Fe2P-type Pd2Si (0001)/Pt (111) interface by ML-r2SCAN+rVV10 (remark: this method failed a lab check) => W_sep 3.54 J/m2